Neural-network predictions for possibly hypothetical materials:

[ML-r2SCAN with hybrid band edges] GaN covered by amorphous In0.7Si0.3O1.65 (remark: a learned potential made the glass; this method failed a lab check): conduction-band offset ΔE_c (In0.7Si0.3O1.65 relative to GaN) = -0.52 eV